Surrogate-model predictions

Pm-3m LuMg(111) on P63/mmc Ti2AlN(0001) / ML-r2SCAN+rVV10 / work of separation (WoS) 2.84 J m⁻²
Cr(110)/CaZn2P2(10-11) / ML-r2SCAN+rVV10 (remark: this method failed a lab check: work of separation) / work of separation (WoS) 2.19 J m⁻²
FeRh(100)/ScSe(100) / ML-r2SCAN+rVV10 / work of separation (WoS) 1.82 J m⁻²
TiAl(101)/Mg2PN3(100) / ML-r2SCAN+rVV10 (remark: this method failed a lab check: work of separation) / work of separation (WoS) 1.52 J m⁻²
RuB2(001)/PrCd(111) / ML-r2SCAN+rVV10 / work of separation (WoS) 3.58 J m⁻²
LaPd3(110)/Nb5Se4(100) / ML-r2SCAN+rVV10 / work of separation (WoS) 1.33 J m⁻²
TiAl(101)/LaGaO3(100) (orthorhombic perovskite structure) stack / ML-r2SCAN+rVV10 (remark: this method failed a lab check: a work of adhesion's change between two substrates) / interfacial cleavage energy 2.43 J m⁻²
HgCdTe2(112) [zincblende (110)]/OsAs2(101) / ML-r2SCAN+rVV10 / work of separation (WoS) 1.06 J m⁻²
ZrAl3(001)/ThTe(110) / ML-r2SCAN+rVV10 / work of separation (WoS) 1.83 J m⁻²
PdHg(101)/AgAlO2(11-20) / ML-r2SCAN+rVV10 (remark: this method failed a lab check: work of separation) / work of separation (WoS) 1.05 J m⁻²
I4/m Zr5Te4(100) on Fm-3m Co2MnGe(111) / ML-r2SCAN+rVV10 / work of separation (WoS) 2.32 J m⁻²
BaS3(100)/rhombohedral InSe(0001) / ML-r2SCAN+rVV10 / work of separation (WoS) 0.31 J m⁻²